Predictions of a model fitted to DFT (not calculations).

amorphous 70Al$_{2}$O$_{3}$–30Ta$_{2}$O$_{5}$ (mol%) by ML-r2SCAN+rVV10 (remark: a learned potential made the glass) => Young modulus 133 GPa
a-Si$_{71}$B$_{29}$ (2.258 g/cc) by ML-r2SCAN+rVV10 (remark: a learned potential made the glass) => Young modulus 126 GPa
a-Sr$_{0.78}$Al$_{0.22}$O$_{0.284}$N$_{0.551}$ by ML-r2SCAN+rVV10 (remark: a learned potential made the glass) => Young modulus 53 GPa
amorphous Co$_{72}$Ti$_{19}$P$_{9}$ alloy by ML-DFT-r2SCAN (remark: a learned potential made the glass; the modulus is about 15% above a fully relaxed glass's) => Young modulus 157 GPa
a-Sb$_{15}$Se$_{42}$S$_{24}$Te$_{19}$ by ML-r2SCAN+rVV10 (remark: a learned potential made the glass) => Young modulus 16.4 GPa
amorphous Si74Al14Ni12 oxynitride with 45% N by ML-r2SCAN+rVV10 (remark: a learned potential made the glass) => Young modulus 153 GPa
amorphous La38Ca33Ti29 oxide by ML-r2SCAN+rVV10 (remark: a learned potential made the glass) => Young modulus 82 GPa
a-Al$_{0.67}$Si$_{0.18}$Hf$_{0.15}$O$_{0.666}$N$_{0.666}$ by ML-r2SCAN+rVV10 (remark: a learned potential made the glass) => Young modulus 184 GPa
amorphous Ta$_{61}$Y$_{39}$ alloy by ML-DFT-r2SCAN (remark: a learned potential made the glass; the modulus is about 15% above a fully relaxed glass's) => Young modulus 68 GPa
amorphous 68.1Ta$_{2}$O$_{5}$–21.8GeO$_{2}$–10.1MgO (mol%) by ML-r2SCAN+rVV10 (remark: a learned potential made the glass) => Young modulus 90 GPa
amorphous Ag45Ge32W23 oxide by ML-r2SCAN+rVV10 (remark: a learned potential made the glass) => Young modulus 50.8 GPa
amorphous W$_{45}$B$_{38}$Ni$_{17}$ alloy by ML-DFT-r2SCAN (remark: a learned potential made the glass; the modulus is about 15% above a fully relaxed glass's) => Young modulus 275 GPa
a-In$_{33}$Se$_{67}$ by ML-r2SCAN+rVV10 (remark: a learned potential made the glass) => Young modulus 29.6 GPa
amorphous 87Li$_{2}$O–13Y$_{2}$O$_{3}$ (mol%) by ML-r2SCAN+rVV10 (remark: a learned potential made the glass) => Young modulus 78 GPa
amorphous Te26Ge23Ga10Se41 by ML-r2SCAN+rVV10 (remark: a learned potential made the glass) => Young modulus 22.3 GPa
amorphous C82H18 at 2.321 g/cm³ by ML-r2SCAN+rVV10 (remark: a learned potential made the glass) => Young modulus 293 GPa
a-Ge$_{40}$Ga$_{8}$W$_{52}$ by ML-r2SCAN+rVV10 (remark: a learned potential made the glass) => Young modulus 138 GPa
a-Hf$_{33}$Ge$_{8}$Se$_{59}$ by ML-r2SCAN+rVV10 (remark: a learned potential made the glass) => Young modulus 53 GPa
amorphous Y$_{14}$Au$_{46}$Ir$_{17}$B$_{23}$ alloy by ML-DFT-r2SCAN (remark: a learned potential made the glass; the modulus is about 15% above a fully relaxed glass's) => Young modulus 91 GPa
amorphous Ta75N25 at 2.403 g/cm³ by ML-r2SCAN+rVV10 (remark: a learned potential made the glass) => Young modulus 237 GPa
amorphous Si65P20Al15 oxide by ML-r2SCAN+rVV10 (remark: a learned potential made the glass) => Young modulus 65 GPa
amorphous Zr40Ta35Mo25 oxide by ML-r2SCAN+rVV10 (remark: a learned potential made the glass) => Young modulus 87 GPa
amorphous 39.8SiO$_{2}$–17Al$_{2}$O$_{3}$–24.6MgO–18.7SrO (mol%) by ML-r2SCAN+rVV10 (remark: a learned potential made the glass) => Young modulus 87 GPa
a-Ca$_{27}$In$_{15}$Te$_{58}$ by ML-r2SCAN+rVV10 (remark: a learned potential made the glass) => Young modulus 29.8 GPa
amorphous Fe$_{78}$B$_{19}$Hf$_{3}$ alloy by ML-DFT-r2SCAN (remark: a learned potential made the glass; the modulus is about 15% above a fully relaxed glass's) => Young modulus 169 GPa
a-Ge$_{12}$Te$_{52}$Se$_{36}$ by ML-r2SCAN+rVV10 (remark: a learned potential made the glass) => Young modulus 17.0 GPa
amorphous Sc$_{74}$B$_{14}$Fe$_{6}$Zr$_{6}$ alloy by ML-DFT-r2SCAN (remark: a learned potential made the glass; the modulus is about 15% above a fully relaxed glass's) => Young modulus 58 GPa
amorphous Ge49Si27Al24 oxide by ML-r2SCAN+rVV10 (remark: a learned potential made the glass) => Young modulus 61 GPa
amorphous Fe$_{84}$B$_{10}$P$_{6}$ alloy by ML-DFT-r2SCAN (remark: a learned potential made the glass; the modulus is about 15% above a fully relaxed glass's) => Young modulus 154 GPa
amorphous Fe$_{82}$B$_{13}$W$_{5}$ alloy by ML-DFT-r2SCAN (remark: a learned potential made the glass; the modulus is about 15% above a fully relaxed glass's) => Young modulus 163 GPa
a-Zr$_{0.57}$Si$_{0.43}$O$_{0.8}$N$_{0.8}$ by ML-r2SCAN+rVV10 (remark: a learned potential made the glass) => Young modulus 145 GPa
amorphous Ge34Zr32Nb19Te15 oxide by ML-r2SCAN+rVV10 (remark: a learned potential made the glass) => Young modulus 75 GPa